These calculated values have been blurred a little, so none is exact

We ran approximate HSE06 on Sr at a Hf site next to Ti substituting for Hf in monoclinic HfO2 [P21/c] and found that its thermodynamic charge transition level (-2/-3) from the valence band is 4.54 eV.
We ran approximate HSE06 on Ge on Al's site next to Ge on Al's site in wurtzite AlN (remark: the host may rearrange around Ge_Al–Ge_Al(-2)) and found that its location of ε(0/-2) above the valence band edge is 5.26 eV.
When the V_O-V_Zr complex in HfZrO4 [Pc] (an ordered alloy) is calculated with approximate HSE06 (remark: the host may rearrange around v_O–v_Zr(+2); a lower state of v_O–v_Zr(+2) may be missing; the host may rearrange around v_O–v_Zr(+1)), the transition level for +2/+1 relative to the VBM is 1.63 eV.